| formula | symmetry | method | Young's modulus [GPa] |
|---|---|---|---|
| strontium indium germanide SrInGe₄ | No. 216 | ML-DFT (r2SCAN) | 50 |
| barium palladium copper oxide BaPd₃Cu₂O₆ | No. 8 | ML-DFT (r2SCAN) | 96 |
| RbLi2BS3 | Pnma | ML-r2SCAN+rVV10 | 30 |
| FeSi-type rhenium monosilicide | - | ML-DFT (PBEsol) | 276 |